Estimated by a model fitted to DFT

monoclinic HfO2 (P2_1/c), silicon-fluorine pair (Si_O–F_i) by ML-predicted hybrid DFT (HSE06) (remark: shallow levels aren't counted) -> transition level ε(+1/0) measured from the VBM 3.27 eV